Estimated by a model fitted to DFT

With ML-r2SCAN+rVV10, we obtain for the Im3̄m Na(110)/Cmc2₁ Rb₂S₃(010) interface (remark: this method failed a lab check: work of separation) a separation work of 1.1 J/m^2.

Calculations on the P6̄m2 TaN(101̄0)/P2₁/m MoTe₂(001) interface with ML-r2SCAN+rVV10 yield a separation work of 0.46 J/m^2.

Calculations on the Fd3̄m HfMo₂(100)/Cmcm VB(010) interface with ML-r2SCAN+rVV10 yield a separation work of 4.9 J/m^2.

Calculations on the Fm3̄m K₂S(111)/P4̄2₁m BaTe₃(101) interface with ML-r2SCAN+rVV10 yield a separation work of 0.32 J/m^2.

Calculations on the C2/c Ta₂O₅(100)/Pmmn CrSBr(001) interface with ML-r2SCAN+rVV10 yield a separation work of 0.28 J/m^2.

With ML-r2SCAN+rVV10, we obtain for the P6₃/mmc Ti(101̄1)/Cmcm TlI(111) interface (remark: this method failed a lab check: work of separation) a separation work of 1.52 J/m^2.

With ML-r2SCAN+rVV10, we obtain for the F4̄3m ScPdSb(100)/Fd3̄m Ge(100) interface a separation work of 1.6 J/m^2.

Calculations on F-43m ZnSe(100) on Pnma SrZrO3(010) with ML-r2SCAN+rVV10 yield a separation work of 1.19 J/m^2.

Calculations on the Cmc2₁ Ge₂ON₂(100)/Pm3̄m PbTiO₃(110) interface with ML-r2SCAN+rVV10 yield a separation work of 2.84 J/m^2.

Calculations on the P6̄m2 WC(101̄0)/Pnma ZrGe(110) interface with ML-r2SCAN+rVV10 yield a separation work of 2.89 J/m^2.

With ML-r2SCAN+rVV10, we obtain for the P6/mmm YSi₂(101̄1)/R3m KBrO₃(112̄0) interface (remark: this method failed a lab check: work of separation) a separation work of 2.34 J/m^2.

Calculations on the P6₃mc Ru₇B₃(0001)/I4₁/a SrMoO₄(001) interface with ML-r2SCAN+rVV10 (remark: this method failed a lab check: work of separation) yield a separation work of 1.41 J/m^2.

Calculations on the Fm3̄m Co₂FeGa(100)/Pm3̄n Cr₃Si(100) interface with ML-r2SCAN+rVV10 yield a separation work of 4.8 J/m^2.

With ML-r2SCAN+rVV10, we obtain for I-4 Ni3P(100) on P21/c XeF3(11-1) (remark: this method failed a lab check: work of separation) a separation work of 3.08 J/m^2.

With ML-r2SCAN+rVV10, we obtain for the P6₃/mmc Dy(101̄1)/P6₃/mmc Ta₂AlC(0001) interface a separation work of 3.44 J/m^2.

Calculations on the Fm3̄m Ag(110)/R3̄m CaCN₂(112̄0) interface with ML-r2SCAN+rVV10 (remark: this method failed a lab check: work of separation) yield a separation work of 0.71 J/m^2.

Calculations on the P6/mmm LaGa₂(0001)/P6₃/mmc VP(101̄0) interface with ML-r2SCAN+rVV10 yield a separation work of 2.26 J/m^2.

Calculations on the P6/mmm TiB₂(101̄1)/P6/mmm YSi₂(101̄0) interface with ML-r2SCAN+rVV10 yield a separation work of 2.42 J/m^2.

Calculations on the I4₁/amd Zr₉S₂(001)/I4/mmm Cs₂HgO₂(001) interface with ML-r2SCAN+rVV10 (remark: this method failed a lab check: work of separation) yield a separation work of 1.32 J/m^2.

Calculations on the Pm3̄m NbO(100)/I4/mcm RbN₃(112) interface with ML-r2SCAN+rVV10 (remark: this method failed a lab check: work of separation) yield a separation work of 0.79 J/m^2.

With ML-r2SCAN+rVV10, we obtain for Fm-3m Cs2TeCl6(100) on P-3m1 Rb2PtC2(10-10) a separation work of 0.3 J/m^2.

With ML-r2SCAN+rVV10, we obtain for Cmcm YGe3(010) on I-43m Ca4Al6O13(100) (remark: this method failed a lab check: work of separation) a separation work of 1.52 J/m^2.

With ML-r2SCAN+rVV10, we obtain for the Pm3̄m YPd₃(111)/P6̄m2 WC(101̄1) interface a separation work of 3.35 J/m^2.

Calculations on the P6/mmm BaAg₅(112̄1)/Pbcm TlF(100) interface with ML-r2SCAN+rVV10 (remark: this method failed a lab check: work of separation) yield a separation work of 0.64 J/m^2.